Output of a DFT surrogate for materials that may not exist (not simulated directly)

Crystal  Symmetry  System  Theory  Remark  Result
amorphous Si62B17Ni13Hf8 oxide  -  -  ML-r²SCAN with HSE06's shift  a learned potential made the glass; this method failed a lab check  predicted Tauc band gap 5.84 eV
LaScO₃/PbSn₀.₂₅Zr₀.₇₅O₃ heterostructure (substrate: BaZrO₃(001))  -  -  an ML model of a dielectric-dependent hybrid with spin–orbit coupling  this method failed a lab check  valence band lineup (LaScO₃ measured from PbZr₀.₇₅Sn₀.₂₅O₃) -0.60 eV
H₂Se₄O₉  P1̄  Se interstitial migration, ion charge: 2, path: the easiest  ML-r²SCAN on a learned potential's paths  -  E_mig 0.60 eV
Hf₂Ti₂ZnN (hafnium titanium zinc nitride)  C2/m  -  ML-r²SCAN  -  ρ(300 K) 80 μΩ cm